Task: estimate the ML-r2SCAN result for Ni3AgSe4 [P-43m].
Answer: phonon contribution to the Helmholtz free energy (T = 298 K) -33 meV atom⁻¹

Q: What does ML-r2SCAN+rVV10 give for Sc6MnSe10 [R-3m, rhombohedral]?
A: The phonon contribution to the Helmholtz free energy (T = 298 K) is -26 meV atom⁻¹.

Q: What does ML-r2SCAN give for La6MgSn2S14 [P3, trigonal]?
A: The phonon contribution to the Helmholtz free energy (T = 298 K) is -17 meV atom⁻¹.

Task: estimate the ML-r2SCAN result for CoNiAu [Pnma, orthorhombic].
Answer: phonon contribution to the Helmholtz free energy (T = 298 K) -27 meV atom⁻¹

Q: What does ML-r2SCAN give for Ni2SnSi [P2_1/m, monoclinic]?
A: The phonon contribution to the Helmholtz free energy (T = 298 K) is -7 meV atom⁻¹.

Task: estimate the ML-r2SCAN+rVV10 result for BaBi2O4 [C2/m, monoclinic].
Answer: phonon contribution to the Helmholtz free energy (T = 298 K) -3 meV atom⁻¹

Task: estimate the ML-r2SCAN result for BaPd2InSi [P4/nmm].
Answer: phonon contribution to the Helmholtz free energy (T = 298 K) -48 meV atom⁻¹

Q: What does ML-r2SCAN+U give for Mg2MnO4 [I4/mmm]?
A: The phonon contribution to the Helmholtz free energy (T = 298 K) is 57 meV atom⁻¹.

Q: What does ML-r2SCAN give for AgTiO(PO4) [P-1, triclinic]?
A: The phonon contribution to the Helmholtz free energy (T = 298 K) is 49 meV atom⁻¹.

Task: estimate the ML-r2SCAN result for GdY3O6 [P-1, triclinic].
Answer: phonon contribution to the Helmholtz free energy (T = 298 K) 29 meV atom⁻¹

Task: estimate the ML-r2SCAN+U result for Ra6ScFe(NdO3)6 [R-3, rhombohedral].
Answer: phonon contribution to the Helmholtz free energy (T = 298 K) 1 meV atom⁻¹

Task: estimate the ML-r2SCAN result for La2Nb7As7O38 [C2, monoclinic].
Answer: phonon contribution to the Helmholtz free energy (T = 298 K) 47 meV atom⁻¹

Q: What does ML-r2SCAN+rVV10 give for Mg3ZnCl8 [R3m]?
A: The phonon contribution to the Helmholtz free energy (T = 298 K) is -10 meV atom⁻¹.

Q: What does ML-r2SCAN give for Cd3CuPtO6 [R-3c, rhombohedral]?
A: The phonon contribution to the Helmholtz free energy (T = 298 K) is 20 meV atom⁻¹.

Task: estimate the ML-r2SCAN+rVV10 result for BiSBr [Pnma, orthorhombic].
Answer: phonon contribution to the Helmholtz free energy (T = 298 K) -50 meV atom⁻¹

Q: What does ML-r2SCAN give for RbBS2O8 [P4/ncc, tetragonal]?
A: The phonon contribution to the Helmholtz free energy (T = 298 K) is 77 meV atom⁻¹.